ML-r2SCAN shifted to the HSE06 gap predicts that LiMnS2Tl in I-4m2 has a coefficient of direct absorption for 589 nm light of 0.0 per μm.

ML-r2SCAN shifted to the HSE06 gap gives HgLiNpO5 in C2/c an ideal solar cell efficiency for a 0.5 μm thick absorber with direct absorption only of 4.8 %.

ML-r2SCAN predicts that AgAlBe2NaS3Se4 in C2/m has an energy separation to the next conduction band of 0.89 eV.

ML-r2SCAN+U gives As2(PO4)3 in P-1 a vibrational free energy F_vib at T = 100 K of 93.7 meV/atom.